None of the values below was calculated or measured; each is a machine-learned estimate of what the named method would yield. Some random noise has been added.

The relaxed interfacial work of separation for polar orthorhombic hafnia-type HfO₂(210) covered first with Mg at a coverage of 1/2 ML and then with TiAl(101) (remark: this method failed a lab check: a work of adhesion's change between two substrates), according to ML-predicted r2SCAN+rVV10, is about 1.9 J/m².
In the ML-predicted HSE06 hybrid DFT description of a tungsten–gallium defect pair (W_Si–Ga_Si) in Si-I, the binding energy (positive if they attract) (between neutral defects) is -0.19 eV.
The ML-predicted HSE06 hybrid DFT data give the pair binding energy (neutral pair from neutral constituents, positive = bound) for the B–Sb complex (B_i–Sb_Te) in CdTe as 1.9 eV.
We report the ML-predicted HSE06 hybrid DFT binding energy E<sub>b</sub> (neutral pair from neutral constituents, positive if bound) for the O<sub>C</sub>–Pt<sub>Si</sub> complex in 3C-SiC as 3.3 eV.
This section concerns diamond cubic Si (Fd-3m) containing Zr at an interstitial site attached to the vacancy-centred P2V cluster, whose incremental binding energy (separate cluster and interstitial minus the combined complex, all neutral) in ML-predicted HSE06 hybrid DFT is 3.1 eV.
In the case of Na(110) on rock salt-type TaN(001) with Mg at 0.56 monolayer coverage where the two meet (remark: not checked against measurements), the impurity-modified work of separation from ML-predicted r2SCAN meta-GGA is about 0.6 J/m².
The ML-predicted HSE06 hybrid DFT binding energy (positive if they attract) (between neutral defects) for a complex of Se at the Si position and a H interstitial defect in zinc blende SiGe (modeled as an ordered alloy) is 1.5 eV.
With ML-predicted r2SCAN+rVV10, the interfacial work of separation for the interface between Ga(010) and polar orthorhombic hafnia-type ZrO₂(110) containing H at 1.08 monolayer coverage (remark: this method failed a lab check: a work of adhesion's change between two substrates) is 0.8 J/m².
This section concerns a layer of NiAl(110) on a substrate of Si-terminated Ti₃SiC₂(0001) with 7.8e14 S atoms per square centimetre sandwiched between them (remark: not checked against measurements), whose work of adhesion (energy per area to part the interface into relaxed surfaces, leaving the impurity where the energy is lower) in ML-predicted r2SCAN meta-GGA is 0.2 J/m².
The ML-predicted HSE06 hybrid DFT data give the binding energy Eb for neutral pair from neutral constituents (> 0 is attractive) for the manganese–oxygen complex (Mnᵢ–Oᵢ) in cubic ZnSe as about 3.11 eV.
For the work of separation (relaxed separated slabs minus the joined interface, per unit area, with the impurity on its preferred side) for an interface holding 13.1 atoms/nm² of H between Mo(110) and Pd-terminated PdCoO₂(0001) (remark: this method has passed no lab check, and failed one on pairs that react), the ML-predicted r2SCAN+rVV10 value is about 3.8 J/m².
The relaxed separation energy per unit area for Ni(001) in contact with TiO2-terminated SrTiO₃(001) across an interface containing N at 1/3 monolayer coverage (remark: not checked against measurements), according to ML-predicted r2SCAN meta-GGA, is 0.5 J/m².
ML-predicted r2SCAN meta-GGA puts the bulk-to-interface transfer energy (dopant energy at the best interface site minus that in the semiconductor) for an extra Pt atom between lattice sites at the buried interface of ZrGe₂-covered Si(100) (remark: an idealized interface) at about -1.9 eV.
With the ML-predicted HSE06 hybrid DFT functional, the total binding energy (neutral cluster relative to all its separate neutral parts, positive if bound) for the vacancy-centred BeB3V cluster in diamond cubic Si (Fd-3m) works out to 3.2 eV.
The ML-predicted r2SCAN meta-GGA minimum segregation energy (interface minus semiconductor interior, at the most favourable site) for P substituting for Ge in the interfacial region of Ca₅Si₃/Ge(100) (remark: an idealized interface) is -1.28 eV.
